amorphous 69SiO<sub>2</sub>-31SrO (mol%)
functional: an ML model of a learned potential
mass density: 3.01 g/cm³

amorphous 50SiO<sub>2</sub>-50TiO<sub>2</sub> (mol%)
functional: an ML model of a learned potential
mass density: 2.95 g/cm³

amorphous Si<sub>0.59</sub>Al<sub>0.32</sub>Sc<sub>0.09</sub>O<sub>0.993</sub>N<sub>0.535</sub>
functional: an ML model of a learned potential
mass density: 2.82 g/cm³

amorphous Si<sub>0.91</sub>Al<sub>0.09</sub>O<sub>1.676</sub>N<sub>0.186</sub>
functional: an ML model of a learned potential
mass density: 2.33 g/cm³